Mn7Co (Im-3m)
functional: ML-r²SCAN
plasma energy ħω_p: 4.23 eV

melt-quenched amorphous W-Hf (21 at.% Hf, balance W)
functional: ML-r²SCAN
remark: a learned potential made the glass
mass density (ρ): 16.55 g cm⁻³